# A fitted model's guesses for materials that may not exist (not first-principles results)

| crystal | symmetry | method | remark | highest phonon wavenumber at q = 0 (without LO–TO splitting) [cm⁻¹] |
|---|---|---|---|---|
| MnFe₂F₈ | No. 65 | ML-r²SCAN+U | without LO-TO splitting | 599 |
| AgUS₃ | No. 72 | ML-r2SCAN | without LO-TO splitting | 358 |
| Zn₂CoV₂O₈ | No. 64 | ML-r²SCAN+U | without LO-TO splitting | 896 |
| Lu₂O₂Te | No. 59 | ML-r2SCAN | without LO-TO splitting | 573 |
| Ba7In2Se6F8 | C2/m | ML-r2SCAN | without LO-TO splitting | 314 |
| RbCrZn | No. 12 | ML-r2SCAN | without LO-TO splitting | 284 |
| AlAsO₄ | No. 159 | ML-r2SCAN | without LO-TO splitting | 1048 |
| MnSnO3 | R-3 | ML-r²SCANh | without LO-TO splitting | 629 |
| Y₄Sc₂BeNb₂B₂O₁₈ | No. 74 | ML-r2SCAN | without LO-TO splitting | 1111 |
| Mg₈Cd₃ZnS₁₂ | No. 1 | ML-r²SCANh | without LO-TO splitting | 368 |
| Cs₂La₂Ti₃O₁₀ | No. 139 | ML-r2SCAN | without LO-TO splitting | 821 |
| ErNi2ScO5 | Pmc21 | ML-r²SCAN+U | without LO-TO splitting | 655 |
| AuCAs | No. 183 | ML-r²SCAN+rVV10 | without LO-TO splitting | 1526 |
| K₂AgInP₂ | No. 12 | ML-r²SCAN+rVV10 | without LO-TO splitting | 314 |
| LaSCl | No. 166 | ML-r2SCAN | without LO-TO splitting | 272 |
| Cr₂N | No. 129 | ML-r2SCAN | without LO-TO splitting | 649 |